Surrogate-model predictions

Im-3m W(111) on P63/mmc SrAgP(0001) was studied in surrogate r2SCAN+rVV10 (remark: this method failed a lab check: work of separation), where its W<sub>sep</sub> equals 3.36 J m-2.